Surrogate-model predictions

| Formula | Functional | Remark | W$_{sep}$ [J m-2] |
|---|---|---|---|
| Fm-3m Ag(110) on I4/mcm Ta2Si(112) | ML-estimated r2SCAN+rVV10 | - | 2.61 |
| Im-3m Li(110) on I4/mmm Bi2O2Se(103) | ML-estimated r2SCAN+rVV10 | this method failed a lab check: work of separation | 1.71 |
| I4$_1$/amd HfSiO$_4$(101) covered by Pnma ZrGe(110) | ML-estimated r2SCAN+rVV10 | this method failed a lab check: work of separation | 1.38 |
| Fm-3m Co(111) on P-3m1 SrMg2Bi2(10-11) | ML-estimated r2SCAN+rVV10 | this method failed a lab check: work of separation | 1.49 |
| P4/nmm Ba$_2$OTe(001) covered by R$\bar{3}$c Zr$_3$O(10$\bar{1}$1) | ML-estimated r2SCAN+rVV10 | this method failed a lab check: work of separation | 1 |
| Fm$\bar{3}$m Rh(111) covered by P4/mcc TaTe$_4$(110) | ML-estimated r2SCAN+rVV10 | - | 1.62 |
| I$\bar{4}$ ZnIn$_2$Se$_4$(100) covered by R$\bar{3}$m CuCrO$_2$(1$\bar{1}$02) | ML-estimated r2SCAN+rVV10 | - | 0.48 |
| LiAlO$_2$(100)/Bi(0001) interface | ML-estimated r2SCAN+rVV10 | this method failed a lab check: a work of adhesion's change between two substrates | 0.26 |
| I41/amd Mo2N(001) on Pbam Ti9Se2(010) | ML-estimated r2SCAN+rVV10 | - | 3.21 |
| P$\bar{3}$m1 La$_2$O$_3$(01$\bar{1}$1) covered by Im$\bar{3}$m W(110) | ML-estimated r2SCAN+rVV10 | this method failed a lab check: work of separation | 1.5 |
| R$\bar{3}$c Al$_2$O$_3$(01$\bar{1}$2) covered by Cmcm TiSi$_2$(001) | ML-estimated r2SCAN+rVV10 | this method failed a lab check: work of separation | 1.19 |
| I4/mcm TiSb2(112) on C2/c CaGa4O7(100) | ML-estimated r2SCAN+rVV10 | this method failed a lab check: work of separation | 1.61 |
| Fm$\bar{3}$m CeO$_2$(111) covered by F$\bar{4}$3m ZnS(111)A | ML-estimated r2SCAN+rVV10 | - | 1.02 |
| P6/mmm HfB2(10-11) on Pnma P2O5(100) | ML-estimated r2SCAN+rVV10 | this method failed a lab check: work of separation | 0.66 |
| I4mm Pb2ZrTiO6(100) [perovskite (110)] on Pm-3m CsPbBr3(110) | ML-estimated r2SCAN+rVV10 | - | 0.93 |
| Li$_3$PO$_4$(110)/Sr(111) interface | ML-estimated r2SCAN+rVV10 | this method failed a lab check: a work of adhesion's change between two substrates | 0.42 |
| Cmmm Nb5B6(010) on Pm-3m ThTe(110) | ML-estimated r2SCAN+rVV10 | - | 2.88 |
| Fm$\bar{3}$m InTe(100) covered by P4/mmm TiAlN$_2$(001) [rock salt (100)] | ML-estimated r2SCAN+rVV10 | - | 1.28 |
| Fm$\bar{3}$m NaCl(110) covered by Fd$\bar{3}$m YPt$_2$(110) | ML-estimated r2SCAN+rVV10 | this method failed a lab check: work of separation | 0.67 |
| Pm$\bar{3}$m AuZn(110) covered by Pm$\bar{3}$m BaMoO$_3$(110) | ML-estimated r2SCAN+rVV10 | - | 1.3 |
| I4/mcm Cr5B3(001) on Pm-3m Ni3Si(100) | ML-estimated r2SCAN+rVV10 | - | 6.38 |
| Pnma PtGe(001) on P4/nmm SrTiN2(001) | ML-estimated r2SCAN+rVV10 | this method failed a lab check: work of separation | 1.42 |
| Ibam Na$_3$AgO$_2$(011) covered by Cmcm TiSi$_2$(001) | ML-estimated r2SCAN+rVV10 | this method failed a lab check: work of separation | 1.38 |
| P6/mmm La$_{10}$Si$_8$O$_3$(10$\bar{1}$0) covered by Cmcm YGe(010) | ML-estimated r2SCAN+rVV10 | - | 1.82 |
| P$\bar{3}$1m Ta$_2$N(10$\bar{1}$0) covered by Pm$\bar{3}$m NdHg(110) | ML-estimated r2SCAN+rVV10 | - | 2.76 |
| Pnma Co2Si(101) on Fm-3m Co(100) | ML-estimated r2SCAN+rVV10 | - | 4.51 |
| R$\bar{3}$m CuRhO$_2$(01$\bar{1}$2) covered by I4/mmm Bi$_2$O$_2$Se(101) | ML-estimated r2SCAN+rVV10 | - | 1 |
| P4/mmm TiAlN$_2$(001) [rock salt (100)] covered by P$\bar{3}$m1 PdTe$_2$(0001) | ML-estimated r2SCAN+rVV10 | - | 1.51 |
| P6$_3$mc CdS(0001)A covered by Pnma BaCu$_2$Se$_2$(101) | ML-estimated r2SCAN+rVV10 | - | 1.3 |
| P63/mmc Nb2AlC(0001) on F-43m SiC(111)A | ML-estimated r2SCAN+rVV10 | this method failed a lab check: work of separation | 5.37 |
| Pnma Ca$_2$SiO$_4$(100) covered by Pmmn Cu$_3$Al(100) | ML-estimated r2SCAN+rVV10 | this method failed a lab check: work of separation | 0.88 |
| P$\bar{3}$m1 Ge$_2$As$_2$Te$_5$(0001) covered by Fm$\bar{3}$m Ni(111) | ML-estimated r2SCAN+rVV10 | this method failed a lab check: work of separation | 1.74 |